In place of calculations or measurements, all entries below give a machine-learned model's estimate of what the named method would yield. Some random noise has been added.

Within the ML-estimated r2SCAN approximation, the best-site segregation energy (interface minus semiconductor interior) for the Hf_i defect at the Ge(001) face beneath a layer of amorphous La0.6Al0.4O1.5 (remark: an idealized interface; a learned potential made the glass) takes the value -6.6 eV.
For the Ta_i defect at the amorphous Y0.8Al0.2O1.5/Si(001) interface (remark: an idealized interface; a learned potential made the glass), the ML-estimated r2SCAN energy of segregation (dopant at the optimal interface site minus dopant in the semiconductor) is -1.1 eV.
For the interface segregation energy (referenced to the dopant inside the semiconductor, negative if the best interface site attracts it) for one Ti atom in an interstitial position at the interface of Ge(001) with an overlayer of amorphous TiO2 (remark: an idealized interface; a learned potential made the glass), the ML-estimated r2SCAN value is about -5.47 eV.
The value we adopt for the ML-estimated r2SCAN segregation energy (best interface site versus semiconductor bulk, negative values favour pile-up) of the Er3Si5 (AlB2 type with ordered vacancies)/Si(110) heterointerface hosting the Pd interstitial (remark: an idealized interface) is -2.42 eV.
For the bulk-to-interface transfer energy (dopant energy at the best interface site minus that in the semiconductor) for the Nb5Si3/Ge(001) interface with the Se-on-Ge substitution (remark: an idealized interface), the ML-estimated r2SCAN value is -2.4 eV.
